Rough figures, taken from calculations and perturbed at random.

The short answer is that the approximate DFT (r2SCAN) three-dimensional diffusion barrier (upper limit) for interstitial Mo diffusion in corundum alumina (No. 167, q = +3, unpaired electrons: 3) (remark: 1 of the search's elastic bands or relaxations gave no result, which could hide a lower path) is about 4.4 eV.
Here the upper bound on the migration barrier in the (0 0 1) plane for vacancy-mediated Ca diffusion on the Al sublattice in θ-alumina (No. 12, q = -4) (remark: r2SCAN's barrier changed by +0.33 eV from the smaller supercell to the larger, so it may not be converged in the cell's size) is given by approximate DFT (r2SCAN) as about 3.5 eV.
What does approximate DFT (r2SCAN) give for the three-dimensional diffusion barrier (upper limit) of interstitial S diffusion in polar orthorhombic hafnium oxide (No. 29, q = +2)? 1.7 eV.
For the three-dimensional diffusion barrier (upper limit) of Ca migration by the interstitial mechanism in Ga2O3 (C2/m, β-phase, charge +2), approximate DFT (r2SCAN) yields 1.66 eV.
For interstitial Na diffusion in θ-alumina (No. 12, q = +1), we find the approximate DFT (r2SCAN) three-dimensional diffusion barrier (upper limit) to be 2.02 eV.
Q: What is the approximate DFT (r2SCAN) three-dimensional diffusion barrier (upper limit) for interstitial H diffusion in β-gallium oxide (No. 12, q = +1)? A: about 0.9 eV.
